# A fitted model's guesses for known or invented materials (not calculations)

ML-r2SCAN shifted to the HSE06 gap run on V7Ti16BeO40 (P1) finished: long-wavelength birefringence = 0.187
ML-PBE0 run on K5ZnSnSb3S10 (I-4) finished: predicted lowest direct bandgap = 3.24 eV
ML-r2SCAN shifted to the HSE06 gap run on K3Ba2NpO6 (P-1) finished: ideal PCE at 0.5 μm absorber thickness (direct transitions only) = 1.2 %
ML-r²SCAN run on BaC4O4 (I4/mcm) finished: longitudinal wave speed cL = 5.00 km/s